These calculated values have been blurred a little, so none is exact.

With exchange and correlation described by approximate hybrid DFT (HSE06), the association energy (neutral pair from neutral constituents, positive means attraction) for Al substituting for Zn paired with F substituting for O in ZnO is about 0.04 eV.
Q: What is the approximate hybrid DFT (HSE06) association energy (neutral pair from neutral constituents, positive means attraction) for Li substituting for Be paired with a Be vacancy defect in wurtzite BeO (remark: Li_Be–v_Be can rearrange into a lower defect)? A: 1.4 eV.
The entry for Y on Ca's site next to interstitial H in CaF2 (Fm-3m) records the approximate hybrid DFT (HSE06) association energy (neutral pair from neutral constituents, positive means attraction) as 3.77 eV.
Note that the approximate hybrid DFT (HSE06) association energy (neutral pair from neutral constituents, positive means attraction) for C substituting for N paired with S substituting for N in BN (F$\bar{4}$3m) is about 5.8 eV.
Turning to Hf on In's site next to a vacancy of Ga in InGaZnO4 (P2/m, an ordered alloy) (remark: Hf_In–v_Ga can rearrange into a lower defect; the host may rearrange around v_Ga(0); v_Ga can rearrange into a lower defect), the approximate hybrid DFT (HSE06) association energy (neutral pair from neutral constituents, positive means attraction) amounts to about 1.4 eV.
The association energy (neutral pair from neutral constituents, positive means attraction) that approximate hybrid DFT (HSE06) assigns to Ge substituting for Al paired with an O self-interstitial in sapphire (Al$_{2}$O$_{3}$) is about 2.0 eV.
